Rb3VSe4 (P1)
functional: ML-r²SCAN+rVV10
κ_L (avg., isotopically pure, 300 K, r2SCAN-BTE): 0.307 W/mK

MnTi3Sb2(PO4)6 (P1), native O interstitial
functional: ML-HSE
remark: further charges may be stable
charge-state transition level (+/0) referenced to the VBM: 0.57 eV

silver containing dissolved potassium at 800 kelvin
functional: ML-r²SCAN
free energy change per solute atom on segregation from the bulk to grain boundaries: -0.79 eV

CaY2GaN (P4/mmm)
functional: ML-GGA-PBEsol
modulus of rigidity: 66 GPa